Estimated by a model fitted to DFT

[ML-r²SCAN] 3C-SiC, vacancy-assisted diffusion of substitutional F on Si sites, singly positive: migration barrier = 6.98 eV
[ML-estimated HSE] wurtzite GaN [P63mc], Li on Ga's site next to Te on N's site: binding energy E_b (energy released on pairing) for Li_Ga^-1 + Te_N^+1 ⇌ (Li_Ga-Te_N)^0 = 2.51 eV
[ML-predicted HSE] monoclinic HfO2 [P2_1/c, #14], Y_Hf–N_i (remark: shallow levels aren't counted): ε(+1/0) − E_v = 2.21 eV
[ML-HSE] ordered Hf0.5Zr0.5O2 [Pc, #7], Al_Hf–As_Hf, chemically ordered alloy (remark: shallow levels aren't counted): ε(+2/+1) − E_v = 0.53 eV
[estimated HSE] zinc-blende ZnS [F-43m, #216], Lu_Zn–V_S (remark: shallow levels aren't counted): E_c − ε(+1/0) = 1.02 eV
[ML-HSE] C [Fd-3m, #227], O_C–Ni_i (remark: shallow levels aren't counted): E_c − ε(0/-1) = 1.87 eV
[surrogate HSE] θ-Al2O3, Be_Al–Sr_Al: binding energy E_b (energy released on pairing) for Be_Al^-1 + Sr_Al^-1 ⇌ (Be_Al-Sr_Al)^-2 = -0.15 eV
[estimated HSE] wurtzite ZnO [P6_3mc, #186], In_Zn–O_i: binding energy E_b (energy released on pairing) for neutral pair from neutral constituents = 0.01 eV
[estimated HSE] ZB GaAs, Cl_As–Si_Ga: binding energy E_b (energy released on pairing) for Cl_As^+2 + Si_Ga^+1 ⇌ (Cl_As-Si_Ga)^+3 = -0.8 eV
[ML-estimated HSE] beta-Si3N4, B_Si–Ga_Si: binding energy E_b (energy released on pairing) for neutral pair from neutral constituents = 0.66 eV
[surrogate HSE] bixbyite In2O3 [Ia-3], Ca on In's site next to interstitial Cu (remark: shallow levels aren't counted): ε(+2/+1) − E_v = 0.63 eV
[ML-HSE] zinc-blende InP [F-43m, #216], Ga_P–Co_i: binding energy E_b (energy released on pairing) for E_F = E_v + E_g/2 = 0.83 eV